Formula, Space group, Method, Plasma frequency [eV]
CaMg9Ga3, C2/m, ML-DFT-r2SCAN, 5.06
Bi2SnCoAl5Sr9, P3m1, ML-DFT-r2SCAN, 1.22
W2Hf, Fd-3m, ML-DFT-r2SCAN, 4.71
ScAuTe2, Amm2, ML-r²SCAN+rVV10, 4.51
RhEr2Si2B, R-3m, ML-DFT-r2SCAN, 3.60
BaCdGe, P63/mmc, ML-DFT-r2SCAN, 1.15
Ir2Co3Fe8Mn3, Im-3m, ML-DFT-r2SCAN, 4.46
Fe2VO4, Cm, ML-r²SCAN+rVV10, 0.96
Zn3PtNi2Ca3, P-62m, ML-DFT-r2SCAN, 4.04
SnNi4Ba4GeSb2, P-4m2, ML-DFT-r2SCAN, 2.92
Ga5Ru6V, R-3, ML-DFT-r2SCAN, 3.87
Ga4InAu, P63mc, ML-DFT-r2SCAN, 6.63
YPu4O10, I4/m, ML-DFT-r2SCAN, 0.94
Cu5SrSi2, P4/nmm, ML-DFT-r2SCAN, 5.38
Cu2TiGe2, I4/mmm, ML-DFT-r2SCAN, 3.55
SrMg3ZnB3Au2, Imm2, ML-DFT-r2SCAN, 4.46
Co21Mn2Y7B9, P1, ML-DFT-r2SCAN, 1.65
ScFe3Si2, Pmmn, ML-DFT-r2SCAN, 2.51
CeLuGa5Ge5Pd, Cmcm, ML-DFT-r2SCAN, 3.23
RhNi3AlHf2Ce, Imm2, ML-DFT-r2SCAN, 2.37
Al2ZrGe, P4/mmm, ML-DFT-r2SCAN, 6.70
Au3Rh2Pd3AlGd, Pbcm, ML-DFT-r2SCAN, 3.48
Co17Y2N3, R-3m, ML-DFT-r2SCAN, 2.21
K4IO6, R-3c, ML-DFT-r2SCAN, 0.30